Learned estimates of DFT results (not first-principles results):

Within ML-r²SCAN+rVV10 with HSE06 band edges, R-3c PrAlO3(01-12) on Cmc21 Gd3GaO6(110) (remark: 4f levels left out) is found to have a valence offset (film less substrate) of 0.74 eV.